| Crystal | Functional | E$_{v}$(film) - E$_{v}$(substrate) [eV] |
|---|---|---|
| cubic GaP(111)B deposited on orthorhombic SrBi$_{2}$Ta$_{2}$O$_{9}$(100) | ML-r2SCAN+rVV10 with HSE06 band edges | 2.4 |
| P63/mmc BaAgSb(0001) on I-42d CuInTe2(001) | ML-r2SCAN+rVV10 with HSE06 band edges | 0.5 |
| P63mc GaN(10-10) on P-3m1 SrMg2As2(0001) | ML-r2SCAN+rVV10 with HSE06 band edges | -1.3 |
| I4/mmm Bi2O2Te(112) on I-42d CuAlS2(101) | ML-r2SCAN+rVV10 with HSE06 band edges | 0.4 |